Learned estimates of DFT results for real and hypothetical materials.

Formula	Space group	Case	Functional	Remark	Result
a-Zr23Al9.8Hf3.6O54.6N8.9	-	-	ML-r2SCAN	a learned potential made the glass	static dielectric constant 21
YMgRh4Ga2 (1 1 0) surface	P4/mmm	-	ML-r2SCAN	-	work function 4.0 eV
NaYO2 (0001) surface	R-3m	-	ML-r2SCAN+rVV10	-	ionization potential 2.9 eV
Rb4PbMo4O16	C2/c	Li on Pb's site	ML-r2SCAN with HSE06 band edges	further charges may be stable	transition level above valence band (0/-1) 1.9 eV